Neural-network predictions for materials that may not exist

ML-r2SCAN+rVV10 run on Fm-3m TaC(100) on R-3 NaBiO3(0001) (remark: this method failed a lab check) finished: ideal work of separation (W_sep) = 2.7 J/m²
ML-HSE06 run on ordered ZrSe0.5S1.5(001) surface (space group P21), from the bulk band edges finished: ionization potential = 6.7 eV
ML-HSE06 run on CaCrF6(0001) surface (space group R-3), from the bulk band edges finished: ionization potential = 10.4 eV
an ML model of a dielectric-dependent hybrid + spin-orbit coupling run on junction between PbGe0.75Zr0.25O3 and AgTaO3 grown on LSAT(001) (remark: this method failed a lab check) finished: band offset VBM(PbZr0.25Ge0.75O3) − VBM(AgTaO3) = 0.1 eV
ML-r2SCAN with HSE06's shift run on non-crystalline zirconium silicon lanthanum oxynitride (Si/(Zr+Si+La) = 0.37, La/(Zr+Si+La) = 0.08, N/(N+O) = 0.34) (remark: a learned potential made the glass; this method failed a lab check) finished: predicted band gap energy by the Tauc method = 3.7 eV
ML-r2SCAN with hybrid band edges run on a-Ga0.9Sc0.1O0.91N0.39 on a SiGe substrate (remark: a learned potential made the glass; this method failed a lab check) finished: conduction-edge offset (Ga0.9Sc0.1O0.91N0.39 relative to SiGe) = -0.1 eV
ML-HSE06 run on Cs2Hg2ZnSnSb4 (space group C222) finished: predicted bandgap = 0.1 eV
ML-r²SCAN run on CaMgBe4P4 (space group P2/m), at 300 K finished: lattice thermal conductivity κ_l in the absence of isotopic disorder = 8 W m-1 K-1
ML-r2SCAN with HSE06 band edges run on Bi/GaN (0001) Schottky junction (remark: this method failed a lab check) finished: Φ_Bn = 0.7 eV
ML-r²SCAN run on HfOs/AlGaN2 (10-10) Schottky junction finished: interface energy per unit area = 1.0 J/m²
ML-r²SCAN run on BeZn4Se5 (space group I-4), (120) surface finished: ionization potential = 6.0 eV
ML-r2SCAN+rVV10 run on non-crystalline In0.49Ge0.39Sn0.12O1.75 (remark: a learned potential made the glass) finished: energy of formation ΔE_f = -1.8 eV per atom
ML-r2SCAN and r2SCAN+rVV10 run on RbHoSe2 (space group I4/mcm) finished: ε_s = 11
ML-r²SCAN run on Na3Ge3SbPt2O14 (space group P321) finished: bulk modulus K = 83 GPa
ML-r2SCAN+rVV10 with HSE06 band edges run on NaBr (100) (Fm-3m) with an Al (110) (Fm-3m) overlayer (remark: this method failed a lab check) finished: Φ_Bn = 1.9 eV
ML-r2SCAN+rVV10 run on Ta (110) in contact with YAlO3 (001) (remark: this method failed a lab check) finished: separation work = 2.2 J/m²
ML-r²SCAN run on K4Rb12Mg5Cd3Pb8 (space group Pmn21) finished: high-frequency dielectric constant = 11
ML-r²SCAN run on Zr6CrWN4 (space group Pc) finished: intrinsic resistivity at 300 K = 66 μΩ·cm
ML-r²SCAN run on BaAu2F8 (space group I422), at 300 K finished: lattice thermal conductivity κ_l in the absence of isotopic disorder = 1.0 W m-1 K-1
ML-r²SCAN run on W3Ga on top of a-ZrO2 (remark: a learned potential made the glass) finished: ideal work of separation with unrelaxed surfaces = 1.6 J/m²
ML-r2SCAN+U run on K2NiO3 (space group C2/c) finished: m_h = 6 mₑ
ML-r²SCAN run on Nb2MnRh5 (space group Pbam) finished: Drude plasma frequency = 3.4 eV
ML-RPBE run on Al8O5(BO4)(BO3)3 (space group Cm), (010) surface finished: DFT-RPBE adsorption energy E_ads of H = 0.3 eV
ML-r²SCAN run on LiAlSnTa2WO12 (space group P-421m) finished: formation energy per atom = -2.7 eV per atom